Estimates from a network trained on simulations for materials that may not exist (not calculations)

| formula | symmetry | theory | valence spin splitting [meV] |
|---|---|---|---|
| C12H10Br2LaN2 | P-1 | ML-r2SCAN+SOC | 0.0 |
| NaScInSnBr9 | P1 | ML-r2SCAN+SOC | 19.0 |
| PaAlC2 | P3m1 | ML-r2SCAN+SOC | 25.3 |
| Tl3(CO3)F | P6_3/m | ML-r2SCAN+SOC | 0.0 |
| Mg2AlGe2P5 | P2_1 | ML-r2SCAN+SOC | 0.0 |
| La2Zn2SbPO2 | P4mm | ML-r2SCAN+SOC | 0.0 |
| BaCdAsI | R3m | ML-r2SCAN+SOC | 0.0 |
| BaAgNbS4 | I-4 | ML-r2SCAN+SOC | 0.5 |